These calculated values have been blurred a little, so none is exact.

The entry for the F-43m CdS(110)/Fm-3m K2Pt(110) heterojunction records the approximate r2SCAN+rVV10 with HSE06 band edges barrier height for holes going from CdS to K2Pt as about -1.42 eV.
With the approximate r2SCAN+rVV10 with HSE06 band edges functional, the barrier height for holes going from BaTe3 to Ba2ZnN2 for the P-421m BaTe3(001)/I4/mmm Ba2ZnN2(001) heterojunction works out to -0.95 eV.
Using approximate r2SCAN+rVV10 with HSE06 band edges, we find that the barrier height for holes going from AgSbF6 to AlF3 for the Ia-3 AgSbF6(110)/R-3c AlF3(10-14) heterojunction is about 3.2 eV.
Note on the Imma SiB3(010)/Pnma YF3(010) heterojunction: barrier height for holes going from SiB3 to YF3 with approximate r2SCAN+rVV10 with HSE06 band edges is 4.41 eV.
The approximate r2SCAN+rVV10 with HSE06 band edges functional places the barrier height for holes going from Rb2HgO2 to RuS2 for the I4/mmm Rb2HgO2(001)/Pa-3 RuS2(100) heterojunction at 1.2 eV.
Turning to P42/mmc PtS(110) on C2/c Nb2O5(001), the approximate r2SCAN+rVV10 with HSE06 band edges barrier height for holes going from PtS to Nb2O5 amounts to about 2.83 eV.
Density functional theory with approximate r2SCAN+rVV10 with HSE06 band edges puts the barrier height for holes going from Nd2O2Se to Hf2N2S for the P-3m1 Nd2O2Se(0001)/P-3m1 Hf2N2S(0001) heterojunction (remark: 4f levels left out) at -0.19 eV.
For reference, the approximate r2SCAN+rVV10 with HSE06 band edges barrier height for holes going from Ba2TiO4 to CrSi2 for P21/c Ba2TiO4(10-1) on P6222 CrSi2(10-10) is about -2.71 eV.
Density functional theory with approximate r2SCAN+rVV10 with HSE06 band edges puts the barrier height for holes going from AlAs to La2O2S for the F-43m AlAs(111)A/P-3m1 La2O2S(0001) heterojunction at about 2.3 eV.
